Neural-network predictions (not calculations).

When NiAs₂ in contact with diamond(110) is calculated with ML-r2SCAN with HSE06 band edges (remark: this method failed a lab check), the electron barrier is 4.1 eV.

We ran ML-r2SCAN with HSE06 band edges on Y₃Ge₅ in contact with β-Ga₂O₃(001) (remark: this method failed a lab check) and found that its electron barrier is 0.0 eV.

We ran ML-r2SCAN with HSE06 band edges on LaRh3 on 3C-SiC(001) (remark: this method failed a lab check) and found that its electron barrier is 0.7 eV.

When Zr5Ge3 on AlAs(001) is calculated with ML-r2SCAN with HSE06 band edges (remark: this method failed a lab check), the electron barrier is 0.7 eV.

When PtTe₂ in contact with CdTe(001) is calculated with ML-r2SCAN with HSE06 band edges (remark: this method failed a lab check), the electron barrier is 0.8 eV.

We ran ML-r2SCAN with HSE06 band edges on La₃In in contact with AlN(10-10) (remark: this method failed a lab check) and found that its electron barrier is 2.5 eV.

When Dy on β-Ga2O3(001) is calculated with ML-r2SCAN with HSE06 band edges (remark: this method failed a lab check; 4f levels left out), the electron barrier is -0.1 eV.

We ran ML-r2SCAN with HSE06 band edges on TiRu in contact with ZnO(000-1) (remark: this method failed a lab check) and found that its electron barrier is 0.3 eV.

When Sc₃RuC₄ in contact with β-Ga₂O₃(001) is calculated with ML-r2SCAN with HSE06 band edges (remark: this method failed a lab check), the electron barrier is -0.1 eV.

When ZrC in contact with O-terminated diamond(001) is calculated with ML-r2SCAN with HSE06 band edges (remark: this method failed a lab check), the electron barrier is 3.5 eV.

We ran ML-r2SCAN with HSE06 band edges on Pt3In on Si(110) (remark: this method failed a lab check) and found that its electron barrier is 0.7 eV.

We ran ML-r2SCAN with HSE06 band edges on NbIr in contact with 3C-SiC(001) (remark: this method failed a lab check) and found that its electron barrier is 0.6 eV.

We ran ML-r2SCAN with HSE06 band edges on ScGa2 on Si(110), with segregated C (remark: this method failed a lab check) and found that its electron barrier is 0.4 eV.

We ran ML-r2SCAN with HSE06 band edges on NiAl in contact with Si(110), with As segregated at the interface (remark: this method failed a lab check) and found that its electron barrier is 0.3 eV.

When PtAl₂ in contact with Si(001), with Ga segregated at the interface is calculated with ML-r2SCAN with HSE06 band edges (remark: this method failed a lab check), the electron barrier is 0.7 eV.

We ran ML-r2SCAN with HSE06 band edges on ZrNi₂Ga in contact with 3C-SiC(110) (remark: this method failed a lab check) and found that its electron barrier is 0.6 eV.

We ran ML-r2SCAN with HSE06 band edges on TiCu₂Al in contact with InGaP₂(110) (remark: this method failed a lab check) and found that its electron barrier is 0.7 eV.

When VNi₃ in contact with O-terminated diamond(110) is calculated with ML-r2SCAN with HSE06 band edges (remark: this method failed a lab check), the electron barrier is 3.4 eV.

We ran ML-r2SCAN with HSE06 band edges on Nb₂AlC in contact with In₂AsP(001) (remark: this method failed a lab check) and found that its electron barrier is -0.2 eV.

We ran ML-r2SCAN with HSE06 band edges on Cd on SiGe(001) (remark: this method failed a lab check) and found that its electron barrier is 0.9 eV.

We ran ML-r2SCAN with HSE06 band edges on LaIr₅ in contact with InP(001) (remark: this method failed a lab check) and found that its electron barrier is 0.2 eV.

When LaIr₂ in contact with InGaP₂(001) is calculated with ML-r2SCAN with HSE06 band edges (remark: this method failed a lab check), the electron barrier is 0.6 eV.

We ran ML-r2SCAN with HSE06 band edges on Hf₂Si in contact with AlN(000-1) (remark: this method failed a lab check) and found that its electron barrier is 2.0 eV.

We ran ML-r2SCAN with HSE06 band edges on Pd₃B in contact with ZnO(10-10) (remark: this method failed a lab check) and found that its electron barrier is 0.1 eV.